Crystal  Symmetry  System  Functional  Remark  Result
amorphous Si–Te–O (17 at.% Si, 16.3 at.% Te and 66.7 at.% O)  -  -  ML-r2SCAN+rVV10  a learned potential made the glass  Young's modulus 53 GPa
bilayer MgAl₂Te₄  -  -  ML-r2SCAN+rVV10  this method failed a lab check  work of separation 0.226 J/m²
Au8 In2 Mn1  #71  -  ML-r2SCAN  -  formation energy -0.16 eV/atom
Al3 Mn4  #139  -  ML-r2SCAN, quasi-harmonic to first order  -  mean linear thermal expansion at 300 K by r2SCAN 14.3 10⁻⁶/K
interface between crystalline MoW and amorphous ZrO₂  -  -  ML-r2SCAN  a learned potential made the glass; this method failed a lab check  effective work function 3.98 eV
amorphous In19Ge12S58Se11  -  -  ML-r2SCAN+rVV10  a learned potential made the glass  formation energy -0.38 eV/atom
amorphous Al27Sb8Te56Zr9  -  -  ML-r2SCAN+rVV10  a learned potential made the glass  Young's modulus 30.5 GPa
ordered Mg₀.₄Cd₀.₆Te₀.₂S₀.₈  #119  hydrogen interstitial, defect formation energy minimized over growth conditions  ML-r2SCAN+rVV10 with HSE06 band edges  further charges may be stable  formation energy with Fermi level in mid gap 1.72 eV
Ag1 Cd1 Ga1 Se3  #8  antisite silver on the gallium sublattice  ML-r2SCAN with HSE06 band edges  further charges may be stable  transition level above valence band (0/-1) 0.19 eV
As2 Rh1  #14  silicon-for-arsenic substitution  ML-DD-RSH-CAM  further charges may be stable  transition level above valence band (0/-1) 0.00 eV
Ca1 Sc4 Sn1  #62  -  ML-r2SCAN, quasi-harmonic to first order  -  mean linear thermal expansion at 300 K by r2SCAN 12.1 10⁻⁶/K
Mg1 O5 Ru2 (100)  #12  -  ML-r2SCAN  -  work function 4.84 eV
Pm3̄m TbMg(110)/Pm3̄m TlHgF₃(100) Schottky contact  -  -  ML-r2SCAN+rVV10 with HSE06 band edges  this method failed a lab check; 4f levels left out  electron barrier 0.14 eV
junction between β-Ga₁.₅In₀.₅O₃ and β-Al₀.₅In₀.₂₅Ga₁.₂₅O₃ on a (2̄01) β-Ga₂O₃ substrate  -  -  an ML model of a dielectric-dependent hybrid + SOC  this method failed a lab check  hole barrier from the first layer into the second 0.17 eV
junction between Cd₀.₆₂₅Zn₀.₃₇₅Se and Al₀.₃₇₅In₀.₆₂₅P on a (001) InP substrate  -  -  ML-HSE06 + SOC  this method failed a lab check  electron barrier from the first layer into the second 0.68 eV
Fe3InCu  Cmcm  -  ML-r2SCAN  -  formation energy 0.10 eV/atom